Machine-learning estimates, not calculations

[surrogate r²SCAN+rVV10] Fm-3m HgPo(100) on Pnma IrGe(011): interface separation energy = 1.37 J/m²
[surrogate r²SCAN+rVV10] Pnma Cr3C(001) on I4/mmm ZrH2(112): interface separation energy = 3.76 J/m²
[surrogate r²SCAN+rVV10] Pnma ZrPtGe(001) on C2/m CuAl(10-1): interface separation energy = 3.49 J/m²
[surrogate r²SCAN+rVV10] Fm-3m Cu(110) on Fm-3m YB12(110): interface separation energy = 3.29 J/m²
[surrogate r²SCAN+rVV10] V (110) [Im-3m]/TiGe2 (010) [Fddd] junction: interface separation energy = 3.82 J/m²
[surrogate r²SCAN+rVV10] PbBrF (001) [P4/nmm]/SnO (001) [P4/nmm] junction: interface separation energy = 0.21 J/m²
[surrogate r²SCAN+rVV10] V5Si3 (100) [I4/mcm]/BAs (100) [F-43m] junction (remark: this method failed a lab check: work of separation): interface separation energy = 3.73 J/m²
[surrogate r²SCAN+rVV10] Tl (10-11) [P6_3/mmc]/Nb2GaC (0001) [P6_3/mmc] junction: interface separation energy = 2.33 J/m²
[surrogate r²SCAN+rVV10] BeTe (100) [F-43m]/Si3Ge (110) [P-4m2] [diamond structure (100)] junction: interface separation energy = 2.49 J/m²
[surrogate r²SCAN+rVV10] Pm-3m SrTl(111) on P21/c MoO2(010): interface separation energy = 1.91 J/m²
[surrogate r²SCAN+rVV10] PrHg (110) [Pm-3m]/Ge2ON2 (110) [Cmc2_1] junction (remark: this method failed a lab check: work of separation): interface separation energy = 2.44 J/m²
[surrogate r²SCAN+rVV10] Im-3m Cr(110) on Pm-3m ScAl3(111): interface separation energy = 3.22 J/m²
[surrogate r²SCAN+rVV10] P4/mmm MnPt(101) on I4/mmm Sr2ZnN2(001) (remark: this method failed a lab check: work of separation): interface separation energy = 1.22 J/m²
[surrogate r²SCAN+rVV10] P63/mmc AuSn(0001) on Im-3m W(100): interface separation energy = 3.58 J/m²
[surrogate r²SCAN+rVV10] Ni(111) on Ta2Si(112) (CuAl2 structure) (remark: this method has passed no lab check, and failed one on pairs that react): work of interfacial separation per unit area = 4.67 J/m²
[surrogate r²SCAN+rVV10] BaWO4 (101) [I4_1/a]/Al4C3 (0001) [R-3m] junction: interface separation energy = 0.59 J/m²